Properties predicted by machine learning for possibly hypothetical materials (not calculations)

crystal & symmetry & system & method & remark & ε(0/+1) − E$_v$ [eV] \\
\hline
Tl2AgGaF6 & R-3m & Ag on Ga's site & ML-DD-RSH-CAM & further charges may be stable & 1.08 \\
Y$_2$Te$_3$ & C2/m, no. 12 & Y on the Te site & ML-HSE06 & further charges may be stable & 1.04 \\
Nb$_4$Co$_5$Sb$_5$ & I-4, no. 82 & Sb interstitial & ML-r2SCAN with HSE06 band edges & further charges may be stable & 1.19 \\
SrYF$_5$ & C2/c, no. 15 & substitutional S on the F site & ML-HSE06 & further charges may be stable & 3.85 \\
Cu$_2$BeSiSe$_4$ & I-42m, no. 121 & substitutional Er on the Cu site & ML-HSE06 & further charges may be stable; 4f levels left out & 0.96 \\
MgGeP2 & I-42d & Ge on P's site & ML-DD-RSH-CAM & further charges may be stable & 0.43 \\
BaLa2ZnS5 & I4/mcm & Al on Zn's site & ML-r2SCAN with HSE06 band edges & further charges may be stable & 2.34 \\
Sr2BiSbO6 & C2/m & W on Sb's site & ML-r2SCAN with HSE06 band edges & further charges may be stable & 2.35 \\
BeP$_2$N$_4$ & I-4, no. 82 & N interstitial & ML-r2SCAN with HSE06 band edges & further charges may be stable & 2.08 \\
Ge$_7$Si$_{25}$ & P1, no. 1 & substitutional P on the Ge site & ML-r2SCAN with HSE06 band edges & further charges may be stable & 1.03 \\
BaF2 & Pnma & Na on Ba's site & ML-DD-RSH-CAM & further charges may be stable & 1.98 \\
SbO(AsO$_4$) & P2$_1$2$_1$2$_1$, no. 19 & substitutional Si on the Sb site & ML-DD-RSH-CAM & further charges may be stable & 2.39 \\
BiNbO$_4$ & I4$_1$/a, no. 88 & Nb interstitial & ML-r2SCAN with HSE06 band edges & further charges may be stable & 3.28 \\
Ta$_3$N$_5$ & Cmcm, no. 63 & substitutional W on the Ta site & ML-r2SCAN with HSE06 band edges & further charges may be stable & 2.13 \\
HgCd2Te2Se & Cmc21 & F on Te's site & ML-HSE06 & further charges may be stable & 1.00 \\
CaZnTe$_2$ & P-4m2, no. 115 & Zn interstitial & ML-r2SCAN+rVV10 with HSE06 band edges & further charges may be stable & 1.61 \\
Tl$_2$Pt$_5$S$_6$ & P2$_1$/c, no. 14 & S on the Tl site & ML-r2SCAN+rVV10 with HSE06 band edges & further charges may be stable & 0.55 \\
C$_6$H$_{16}$N$_6$O$_{10}$Zn & P1, no. 1 & N on the C site & ML-HSE06 & further charges may be stable & 1.06 \\
K$_2$BaTiS$_5$ & P2$_1$, no. 4 & K on the S site & ML-HSE06 & further charges may be stable & 1.36 \\
double perovskite Ba$_2$InSbO$_6$ & - & substitutional Lu on the Ba site & ML-DD-RSH-CAM & further charges may be stable & 3.67 \\
AgSbS$_2$ & C2/c, no. 15 & substitutional Eu on the Ag site & ML-r2SCAN with HSE06 band edges & further charges may be stable & 1.82 \\
Sr$_4$CaO$_5$ & I4/m, no. 87 & substitutional Mg on the Ca site & ML-HSE06 & further charges may be stable & 0.46 \\
Sr3Ca3SnAs2Ru2S10 & P-1 & S vacancy & ML-DD-RSH-CAM & further charges may be stable & 1.26 \\
K$_3$NaH$_4$ & Cmmm, no. 65 & Na interstitial & ML-DD-RSH-CAM & further charges may be stable & 5.92 \\
Zn$_2$GeSiP$_4$ & I-4, no. 82 & Ge on the Zn site & ML-r2SCAN with HSE06 band edges & further charges may be stable & 1.49 \\
Zr3SiO8 & I-42m & Mg on Zr's site & ML-DD-RSH-CAM & further charges may be stable & 1.60 \\
Pb2(BO3)Br & P321 & Bi on Pb's site & ML-r2SCAN with HSE06 band edges & further charges may be stable & 3.34 \\
LuCu$_2$O$_2$ & I4$_1$/amd, no. 141 & H interstitial & ML-DD-RSH-CAM & further charges may be stable & 1.65 \\
MgNI & Pmmn & Pd on Mg's site & ML-r2SCAN+rVV10 with HSE06 band edges & further charges may be stable & 0.40 \\
Rb2TiAl2P4 & P42/mcm & Rb vacancy & ML-DD-RSH-CAM & further charges may be stable & 0.01 \\
RaSr$_5$Te$_6$ & C2/m, no. 12 & substitutional I on the Te site & ML-HSE06 & further charges may be stable & 2.46 \\
PbSe & P6$_3$/mmc, no. 194 & substitutional I on the Se site & ML-HSE06 & further charges may be stable & 0.75 \\